Estimates, from a fitted model

Columns: ML-estimated work function [eV]; ML-estimated linear thermal expansion coefficient [10⁻⁶/K]; ML-estimated formation enthalpy [eV/atom]; ML-estimated thermal conductivity κ [W/(m K)]; ML-estimated volume per atom [Å³ per atom]
Al2 C2 Eu3 Ge1 is 2.73 12 -0.49 3.26 20
BaGa6 is 3.68 18 -0.32 18.0 22
Au1 Co3 is 4.76 14 0.07 56 12.7
Ba0.58Sr0.42TiO3 is 4.33 10 -3.45 3.97 12.4
Ga1 Nb1 Te1 is 4.61 13 -0.48 5.7 21
ZrO1.8Se0.2 is 4.75 7.5 -3.59 4.56 12.4
aluminium monosulfide is 5.64 12 -1.22 11.6 21
O1 Te2 Tl2 is 4.46 21 -0.43 0.63 28
Ge4 Mn5 is 4.36 16 -0.17 3.24 14.0
Ni1 O16 S2 Sb6 is 5.41 14 -1.47 1.72 14.7
B6 Lu1 (space group Pm-3m, cubic) is 4.84 5.9 -0.41 42.4 9.5
Zn1.8Sn0.2N2 is 4.79 9 -0.08 8.4 11.7
Sc3 Te4 is 4.40 14 -1.42 3.99 28
As2 Cd2 Zn1 is 4.62 15 -0.18 1.41 23
GeH6CBr3N (space group Pc, monoclinic) is 4.83 31 -0.42 0.91 16.2
Gd0.7Y1.3O3 is 3.74 8 -3.89 5.7 15.2
Ag1 Gd3 Pt6 Sn3 is 4.03 12 -0.93 13.2 19.6
Nd1 O3 Yb1 is 3.85 9 -3.75 3.22 14.1
Ag5 As2 Na1 S2 Se4 is 5.08 19 -0.27 0.183 23
Ag1 S3 is 5.33 20 -0.04 0.77 22
Bi2Se2.95S0.05 is 5.47 15 -0.28 0.98 28
Fe7 P1 Se10 is 5.23 18 -0.37 1.70 19.9
Cl2 Co3 S10 Se4 is 5.10 19 -0.28 2.20 22
P2BaGe is 4.06 11 -0.72 4.14 26
Cs3 P1 is 1.65 38 -0.39 0.492 43
CdInPS5 is 5.35 10 -0.60 1.34 23
Bi2NiO4 is 5.15 12 -1.27 2.00 14.7
Mn2Se is 4.04 21 -0.42 4.14 16.4
ordered Cd2Ag2Te1.5Se3.5 is 5.25 15 -0.32 0.410 26
In2 Ti1 is 4.12 16 -0.23 18.2 21
VS3.4O0.6 is 4.96 16 -0.79 2.81 20
YbAu4.28Al8Si0.72 is 4.36 13 -0.45 18.9 17.6